- tetragonal YRh2As (#123): ML-r²SCAN R(550 nm) 54 %
- MnPd3O (P-3m1): ML-r²SCAN R(550 nm) 50 %
- triclinic Ca3Y2Al7 (#1): ML-r²SCAN R(550 nm) 55 %
- hexagonal Pd6Au2Sn (#187): ML-r²SCAN R(550 nm) 59 %